Machine-learning estimates, not calculations

Ta2C(0001)/ZrB12(100) interface by ML-estimated r2SCAN+rVV10 → interface separation energy 4.93 J m-2
Nb5Si3(110)/Rb2Se(110) interface by ML-estimated r2SCAN+rVV10 (remark: this method failed a lab check: work of separation) → interface separation energy 0.98 J m-2